Estimated by a model fitted to DFT

Ir(111)/TiIr₃(110) was studied in ML-r2SCAN+rVV10, where its work of separation per unit area equals 5.01 J m-2.

Nb₅Se₄(110)/ScRh₃(100) was studied in ML-r2SCAN+rVV10, where its work of separation per unit area equals 2.66 J m-2.

Fm-3m Cu(110) on Cmcm CaSO4(100) was studied in ML-r2SCAN+rVV10 (remark: this method failed a lab check: work of separation), where its work of separation per unit area equals 0.56 J m-2.

the interface between Rh(001) and calcite-structured MgCO₃(10−14) was studied in ML-r2SCAN+rVV10 (remark: this method failed a lab check: a work of adhesion's change between two substrates), where its interface separation energy equals 0.71 J m-2.

Ca(110)/TiAl(101) was studied in ML-r2SCAN+rVV10, where its work of separation per unit area equals 1.64 J m-2.

Within ML-r2SCAN+rVV10, WC(10-11)/LaMg₂(111) is found to have a work of separation per unit area of 2.99 J m-2.

Within ML-r2SCAN+rVV10, tetragonal YSi₂(001)/La₂O₂Te(101) (remark: this method failed a lab check: work of separation) is found to have a work of separation per unit area of 0.69 J m-2.

Within ML-r2SCAN+rVV10, NbB(010)/rhombohedral Ga₂O₃(10-11) (remark: this method failed a lab check: work of separation) is found to have a work of separation per unit area of 3.07 J m-2.